Surrogate-model predictions

Calculations on the complex formed by a C atom occupying an O lattice site and a Fe atom occupying a Hf lattice site (C_O–Fe_Hf) in polar orthorhombic hafnium oxide (Pca2₁) with estimated hybrid DFT (HSE06) yield a binding energy (positive if they attract) (C_O(+6) + Fe_Hf(-1) → C_O–Fe_Hf(+5)) of 1.95 eV.
With ML-predicted hybrid DFT (HSE06), we obtain for the complex formed by an As atom occupying a P lattice site and a Zn atom occupying a Ga lattice site (As_P–Zn_Ga) in cubic gallium phosphide a binding energy (positive if they attract) (between neutral defects) of 0.14 eV.
With ML-hybrid DFT (HSE06), we obtain for O on Si's site next to interstitial Ni in diamond cubic Si (Fd-3m) a binding energy (positive if they attract) (O_Si(0) + Ni_i(0) → O_Si–Ni_i(0)) of 0.88 eV.
With ML-predicted hybrid DFT (HSE06), we obtain for the complex formed by a N atom occupying a Sb lattice site and a Te atom occupying a Sb lattice site (N_Sb–Te_Sb) in cubic gallium antimonide a binding energy (positive if they attract) (between neutral defects) of 0.08 eV.
With ML-hybrid DFT (HSE06), we obtain for the complex formed by a N atom occupying an O lattice site and Fe at an interstitial site (N_O–Feᵢ) in β-gallium oxide (C2/m) (remark: shallow levels aren't counted) a transition level above valence band (+3/+2) of 1.05 eV.
With ML-estimated hybrid DFT (HSE06), we obtain for the complex formed by a substitutional As atom and a substitutional Li atom (As_Ge–Li_Ge) in diamond-cubic germanium (Fd-3m) a binding energy (positive if they attract) (As_Ge(+1) + Li_Ge(-3) → As_Ge–Li_Ge(-2)) of 1.28 eV.
With ML-predicted hybrid DFT (HSE06), we obtain for the complex formed by a Fe atom occupying a Zr lattice site and H at an interstitial site (Fe_Zr–Hᵢ) in baddeleyite (zirconia) a binding energy (positive if they attract) (Fe_Zr(0) + H_i(+1) → Fe_Zr–H_i(+1)) of 0.33 eV.
With ML-predicted hybrid DFT (HSE06), we obtain for the complex formed by a Sn atom occupying a Ga lattice site and H at an interstitial site (Sn_Ga–Hᵢ) in CuAu-type InGaAs₂ (compositionally ordered alloy) a binding energy (positive if they attract) (between neutral defects) of -0.02 eV.
With surrogate hybrid DFT (HSE06), we obtain for the complex formed by a Be atom occupying a Ge lattice site and K at an interstitial site (Be_Ge–Kᵢ) in rutile germanium dioxide (P4₂/mnm) a binding energy (positive if they attract) (between neutral defects) of 4.07 eV.
Calculations on the complex formed by a Hf atom occupying a Zn lattice site and a Sb atom occupying a Zn lattice site (Hf_Zn–Sb_Zn) in wurtzite zinc oxide (P6₃mc) with estimated hybrid DFT (HSE06) yield a binding energy (positive if they attract) (Hf_Zn(+2) + Sb_Zn(+3) → Hf_Zn–Sb_Zn(+5)) of -2.29 eV.
With ML-estimated hybrid DFT (HSE06), we obtain for the complex formed by Li at an interstitial site and a N interstitial (Liᵢ–Nᵢ) in alpha-gallium nitride a binding energy (positive if they attract) (between neutral defects) of 2 eV.
Calculations on Sc on In's site next to interstitial Mn in zinc-blende InP (F-43m) with surrogate hybrid DFT (HSE06) yield a binding energy (positive if they attract) (Sc_In(0) + Mn_i(+2) → Sc_In–Mn_i(+2)) of 0.18 eV.
With ML-estimated hybrid DFT (HSE06), we obtain for Ga on Al's site next to interstitial C in alpha-Al2O3 (R-3c) (remark: shallow levels aren't counted) a transition level above valence band (+4/+2) of 2.09 eV.
Calculations on the complex formed by a Mg atom occupying a Ti lattice site and N at an interstitial site (Mg_Ti–Nᵢ) in tetragonal strontium titanate (I4/mcm) with ML-estimated hybrid DFT (HSE06) (remark: shallow levels aren't counted) yield a transition level above valence band (0/-1) of 1.63 eV.
With surrogate hybrid DFT (HSE06), we obtain for Si-vacancy-assisted migration of Si-site In in silicon carbide (F-43m) (3C, 2- charge state) a migration barrier of 4.07 eV.
Calculations on Alᵢ migration in indium oxide (Ia-3) (bixbyite, 1+ charge state) with estimated hybrid DFT (HSE06) yield a migration barrier of 1.46 eV.
Calculations on W on Hf's site next to Zr on Si's site in HfSiO4 (I41/amd) with estimated hybrid DFT (HSE06) (remark: shallow levels aren't counted) yield a transition level above valence band (+2/+1) of 2.92 eV.
With ML-estimated hybrid DFT (HSE06), we obtain for the complex formed by a Ga atom occupying a Hf lattice site and a P atom occupying an O lattice site (Ga_Hf–P_O) in HZO (Pc) (compositionally ordered alloy) (remark: shallow levels aren't counted) a transition level below conduction band (+4/+2) of 3.2 eV.
Calculations on the complex formed by an In atom occupying a Zn lattice site and a Zn monovacancy (In_Zn–V_Zn) in zincblende zinc selenide (F-43m) with ML-hybrid DFT (HSE06) yield a binding energy (positive if they attract) (In_Zn(+1) + v_Zn(-2) → In_Zn–v_Zn(-1)) of 0.85 eV.
Calculations on the complex formed by a Sn atom occupying a Ti lattice site and a Zr atom occupying a Ti lattice site (Sn_Ti–Zr_Ti) in rutile titanium dioxide with ML-estimated hybrid DFT (HSE06) yield a binding energy (positive if they attract) (between neutral defects) of -0.12 eV.
With ML-estimated hybrid DFT (HSE06), we obtain for the complex formed by an Y atom occupying an Al lattice site and Cr at an interstitial site (Y_Al–Crᵢ) in w-aluminum nitride a binding energy (positive if they attract) (between neutral defects) of 0.49 eV.
Calculations on interstitial N next to interstitial vanadium (V, which isn't a vacancy) in α-quartz SiO2 (P3221) with ML-hybrid DFT (HSE06) yield a binding energy (positive if they attract) (between neutral defects) of 4.2 eV.
Calculations on P on Ge's site next to Sn on Si's site in zinc-blende SiGe (F-43m) (an ordered alloy) with ML-estimated hybrid DFT (HSE06) yield a binding energy (positive if they attract) (P_Ge(+1) + Sn_Si(0) + e⁻ → P_Ge–Sn_Si(0)) of 0.29 eV.
Calculations on a carbon interstitial paired with zinc-site boron in zinc-blende ZnS with estimated hybrid DFT (HSE06) yield a binding energy (positive if they attract) (Fermi level at the valence band's top) of 0.39 eV.
Calculations on the complex formed by a Zn atom occupying a Cu lattice site and an O monovacancy (Zn_Cu–V_O) in cuprite cuprous oxide with ML-predicted hybrid DFT (HSE06) (remark: shallow levels aren't counted) yield a transition level above valence band (0/-1) of 1.92 eV.
Calculations on La on Sn's site next to interstitial Be in alpha-SnO (P4/nmm) with estimated hybrid DFT (HSE06) yield a binding energy (positive if they attract) (between neutral defects) of 1.32 eV.
Calculations on Asᵢ migration in yttrium oxyfluoride (R-3m) (rhombohedral, 1- charge state) with ML-hybrid DFT (HSE06) yield a migration barrier of 1.13 eV.
Calculations on Rh-vacancy-assisted migration of Rh-site S in rhodium (Fm-3m) (fcc) with ML-predicted DFT (r2SCAN) yield a migration barrier of 1.19 eV.
With ML-estimated hybrid DFT (HSE06), we obtain for the complex formed by a C atom occupying a N lattice site and a Nb atom occupying a B lattice site (C_N–Nb_B) in cubic boron nitride a binding energy (positive if they attract) (C_N(-1) + Nb_B(+1) → C_N–Nb_B(0)) of 1.16 eV.
Calculations on the complex formed by an Al atom occupying a Si lattice site and an Al atom occupying a Si lattice site (Al_Si–Al_Si) in beta-silicon nitride with ML-hybrid DFT (HSE06) (remark: shallow levels aren't counted) yield a transition level above valence band (-1/-2) of 1.58 eV.
With surrogate hybrid DFT (HSE06), we obtain for the complex formed by a Hf atom occupying a Ga lattice site and a S atom occupying an As lattice site (Hf_Ga–S_As) in zincblende gallium arsenide (F-43m) a binding energy (positive if they attract) (between neutral defects) of 0.3 eV.
With estimated hybrid DFT (HSE06), we obtain for Al on Y's site next to interstitial Be in cubic Y2O3 (Ia-3) a binding energy (positive if they attract) (between neutral defects) of 0.74 eV.